Machine-learning estimates, not calculations

compound & symmetry & system & theory & remark & result \\
\hline
baddeleyite-type HfO2 & - & first-neighbour pair formed by a single Cu interstitial and Cu at an interstitial site & ML-estimated HSE06 & - & binding energy with pair and constituents neutral 1.31 eV \\
hexagonal GeO2 & - & Ca on Ge's site next to Cl on O's site & ML-HSE06 & - & binding energy associated with Ca_Ge(-1) + Cl_O(+1) → Ca_Ge–Cl_O(0) 1.97 eV \\
tetragonal SrTiO3 & - & complex of Ca on the Ti site and Na replacing a Sr atom & estimated HSE06 & - & binding energy (positive if they attract) (Ca_Ti(-2) + Na_Sr(-1) → Ca_Ti–Na_Sr(-3)) -0.14 eV \\
BAs & F-43m & migration of interstitial Zr, zinc-blende, charge 0 & ML-estimated HSE06 & - & migration barrier 2.6 eV \\
silicon & - & one O atom in place of a host Si atom paired with the Mn_i defect at nearest-neighbour distance & surrogate HSE06 & - & binding energy (positive if they attract) (Fermi level at the valence band's top) 0.83 eV \\
4H-SiC & - & Lu on the Si site paired with a Si vacancy in the -1 charge state & ML-r2SCAN & - & diffusion barrier 4.34 eV \\
bixbyite Sc2O3 & - & Pd(i) in charge state +4 & ML-estimated r2SCAN & - & activation energy for migration 2.32 eV \\
zinc-blende GaAs & - & nearest-neighbour configuration of one N atom in an interstitial position and the Mn-on-Ga substitution & surrogate HSE06 & - & binding energy, neutral complex from neutral partners 0.86 eV \\
rutile SnO2 & P42/mnm & Ca on Sn's site next to Zn on Sn's site & ML-predicted HSE06 & shallow levels aren't counted & transition level above valence band (-1/-2) 1.57 eV \\
2H-WSe2 & P63/mmc & nearest-neighbor pair of zirconium replacing a tungsten atom and tantalum at a tungsten site & ML-predicted HSE06 & - & binding energy (positive if they attract) (Ta_W(-1) + Zr_W(0) + h⁺ → Ta_W–Zr_W(0)) 0.15 eV \\
HfZrO4 & Pc & S on O's site next to interstitial Hf, an ordered alloy & surrogate HSE06 & shallow levels aren't counted & position of the +2/0 level above the VBM 4.48 eV \\
cubic GaP & - & F_i-N_i pair & ML-estimated HSE06 & shallow levels aren't counted & ε(+2/+1) − E_V 0.01 eV \\
β-Ga2O3 & - & Mo on the Ga site paired with Si on the Ga site & ML-estimated HSE06 & shallow levels aren't counted & transition level above valence band (+2/+1) 2.81 eV \\
bulk 2H-WS2 & - & Mo interstitial carrying total charge +2 & ML-r2SCAN & - & diffusion barrier 1.38 eV \\
cubic ZnTe & - & Lu_Zn-Y_Zn pair & surrogate HSE06 & - & binding energy (positive if they attract) (Lu_Zn(+1) + Y_Zn(+1) → Lu_Zn–Y_Zn(+2)) -0.19 eV \\
zinc-blende GaSb & - & extra Cu atom between lattice sites and a vacancy on the Ga sublattice side by side & ML-estimated HSE06 & - & complex binding energy, v_Ga(-3) + Cu_i(+1) → v_Ga–Cu_i(-2) 1.15 eV \\
bixbyite In2O3 & Ia-3 & 1NN complex of a single Si atom replacing O with Ge on the In sublattice & ML-estimated HSE06 & - & binding energy of the complex formed via Ge_In(+1) + Si_O(+2) → Ge_In–Si_O(+3) 0.84 eV \\
ZnSe & - & Cu on interstitial sites with charge +2, zinc-blende & ML-r2SCAN & - & migration enthalpy 0.34 eV \\
zircon-type HfSiO4 & - & S at an O site beside a Ge_Hf substitution & ML-predicted HSE06 & - & binding energy (positive if they attract) (Fermi level at mid-gap) 1.29 eV \\
monoclinic ZrO2 & - & In substituting for Zr and interstitial Ni side by side & surrogate HSE06 & - & neutral-state association energy 3.18 eV \\
zircon, ZrSiO4 & - & interstitial C atom with charge +2 & surrogate r2SCAN & - & long-range migration barrier 1.96 eV \\
hexagonal La2O3 & P-3m1 & complex of Cd at a La site and a P atom occupying a La site & surrogate HSE06 & shallow levels aren't counted & +3/+2 level relative to the VBM 0.58 eV \\
rock-salt MgO & - & substitutional arsenic on the magnesium sublattice paired with nitrogen substituting for oxygen & surrogate HSE06 & shallow levels aren't counted & transition level above valence band (+1/0) 3.25 eV \\
alpha-Al2O3 & - & Cl_O-Te_O pair & ML-predicted HSE06 & shallow levels aren't counted & transition level for +1/-1 relative to the VBM 7.57 eV \\